Calculated results with some random noise added

At the approximate HSE06 level, N on S's site next to a vacancy of Mo in 2H-MoS2 (P63/mmc) (remark: N_S–v_Mo(-1) can rearrange into a lower defect; N_S–v_Mo can rearrange into a lower defect) shows a 0/-1 charge-state transition energy above the VBM of 0.37 eV.